# Properties predicted by machine learning for materials that may not exist (not calculations)

an ML model of a learned potential gives AsSbSeS glass (atomic ratio As:Sb:Se:S = 20:22:40:18) a mass density (ρ) of 4.45 g/cm3. ML-r2SCAN gives an amorphous SiO2/HfO2 stack with an oxide layer whose cations are 75% lead and 25% barium (remark: a learned potential made the glass; this method failed a lab check; the HfO2 is largely crystalline) a Vth shift of -1.106 V. ML-r2SCAN+rVV10 with HSE06 band edges predicts that As vacancy in K2Zn5As4 in Cmcm (in the growth that favours it most) (remark: further charges may be stable) has a formation energy with the Fermi level at midgap of 1.51 eV. ML-r2SCAN+rVV10 gives Hf9.1W8Nb7.4Zr5O70.5 glass (remark: a learned potential made the glass) a mass density (ρ) of 6.13 g/cm3. ML-r2SCAN+rVV10 with HSE06 band edges gives the Au (100)/BaTe2 (112) contact (remark: this method failed a lab check) an n-type Schottky barrier height of 0.79 eV. ML-r2SCAN gives monoclinic K2Ca2PoO6 in C2/m, no. 12 a static dielectric constant ε0 of 9.1. ML-HSE06 + spin-orbit coupling predicts that the InAs–Al0.75Ga0.25As0.25Sb0.75 heterointerface (substrate: GaSb(001)) (remark: this method failed a lab check) has a valence band lineup (InAs measured from Al0.75Ga0.25As0.25Sb0.75) of -0.21 eV. ML-r2SCAN predicts that a neutral Pb vacancy in Pb2SeO5 in C2/c (Pb-rich) has a formation energy E_f of 4.98 eV. ML-r2SCAN+rVV10 predicts that a (100)-oriented surface of monoclinic BaBi2 in P2_1/m, no. 11 has an E_vac − EF of 2.96 eV. an ML model of a dielectric-dependent hybrid + spin-orbit coupling gives the BiInO3–Sr0.5Ca0.5Zr0.75Ti0.25O3 heterointerface (substrate: PrScO3(001)) (remark: this method failed a lab check) a conduction band lineup (Sr0.5Ca0.5Zr0.75Ti0.25O3 measured from BiInO3) of 0.22 eV. ML-r2SCAN+rVV10 gives Pt2RhTcMg2 in P-4m2 a ΔEf of -0.51 eV per atom. ML-r2SCAN gives a (011)-oriented surface of orthorhombic Pd5Te3 in Cmcm, no. 63 an E_ads(N) from r2SCAN of 2.03 eV. ML-r2SCAN gives AlCr4Co4Ge3B8 in Amm2 a ħω_p of 1.78 eV. ML-r2SCAN+U predicts that orthorhombic Ac3RuO6 in Imm2, no. 44 has a ΔEf of -3.03 eV per atom. ML-r2SCAN predicts that Al2O3 with a crystalline Al3Mo overlayer (remark: a learned potential made the glass) has an unrelaxed work of separation of 1.55 J m-2. ML-r2SCAN+rVV10 gives cubic C (100) covered by TiSe2 (0001) (remark: this method failed a lab check) a W_sep of 0.76 J m-2. ML-r2SCAN gives cubic LiCo3C in Pm-3m, no. 221 a ħω_p of 2.84 eV. ML-r2SCAN+rVV10 predicts that a two-layer FeAsS4 slab (remark: this method failed a lab check) has a work of separation W_sep of 0.254 J m-2. ML-r2SCAN gives a (001)-oriented surface of tetragonal Pr2ZrIr in P4/nmm, no. 129 an E_vac − EF of 2.75 eV. ML-HSE06 predicts that a (10-1)-oriented surface of monoclinic CrP2O8 in C2/c, no. 15 (from the bulk band edges) has an ionization potential of 9.91 eV. ML-HSE06 + spin-orbit coupling gives the In0.25Al0.75As0.1875Sb0.8125–AlSb heterointerface (substrate: Hg0.375Cd0.625S(001)) (remark: this method failed a lab check) a valence band lineup (In0.25Al0.75As0.1875Sb0.8125 measured from AlSb) of 0.06 eV. ML-r2SCAN gives a (11-20)-oriented surface of hexagonal Mg2Zr in P6_3/mmc, no. 194 an E_ads(F) from r2SCAN of -2.62 eV. ML-HSEsol gives monoclinic Ag2Al2Te3Se in C2, no. 5 an ion-clamped dielectric constant of 6.90. ML-r2SCAN+D3 gives AsSe glass (atomic ratio As:Se = 13:87) (remark: a learned potential made the glass) an estimated electronic band gap ignoring tail states of 1.61 eV.